# Predictions of a model fitted to DFT for known or invented materials (not simulated directly)

Task: estimate the ML-r²SCAN and r²SCAN+rVV10 result for Tl3B3S10 in P-1.
Answer: electronic permittivity 5.56

Q: What does ML-r2SCAN give for the (011) surface plane of La-Ag-Zn compound La3Ag9Zn2 in Immm?
A: The surface energy is 0.92 J/m2.

Q: What does ML-HSE06 give for B on the N site in rubidium platinocyanide in Imma (remark: further charges may be stable)?
A: The transition level above valence band (+1/0) is 1.32 eV.

Q: What does ML-DD-r²SCANH with spin-orbit coupling give for GdSbBr6 in C2?
A: The predicted band gap is 4.43 eV.

Q: What does ML-r²SCAN+rVV10 give for P-6m2 NbN(10-10) on P63mc AlN(11-20) (remark: this method failed a lab check)?
A: The work of separation is 1.50 J/m².

Q: What does ML-r2SCAN give for Y5Zn4Co3Ir4O6 in Amm2?
A: The formation energy is -1.69 eV/atom.

Q: What does ML-r²SCAN+rVV10 give for amorphous Ta78Zn22 oxide (remark: a learned potential made the glass)?
A: The Young's modulus is 93 GPa.

Task: estimate the ML-r²SCAN with HSE06 band edges result for a S interstitial in Na6Y5Sc3In2S18 in P2/m (in the growth regime where the defect forms most readily) (remark: further charges may be stable).
Answer: formation energy with Fermi level in mid gap 1.04 eV

Task: estimate the ML-r²SCAN+rVV10 with HSE06 band edges result for F-43m GaSb(110) on R-3m B6O(10-11).
Answer: valence offset (film less substrate) 1.12 eV

Q: What does ML-r2SCAN give for the (101) surface of LaVO4 in I41/amd (from the bulk band edges)?
A: The ionization potential is 5.59 eV.

Task: estimate the ML-HSE06+D3 result for Sn3Cr2S8F2 in P21/c.
Answer: predicted band gap 1.92 eV

Q: What does ML-r²SCAN+rVV10 give for Ni(001) on top of MoSi-ended Mo5Si3(110) (remark: this method failed a lab check)?
A: The work of separation is 4.75 J/m².